Task: estimate the ML-r2SCAN result for Ta3Nb in contact with a-Al2O3 (remark: a learned potential made the glass; this method failed a lab check).
Answer: effective work function (EWF) 3.9 eV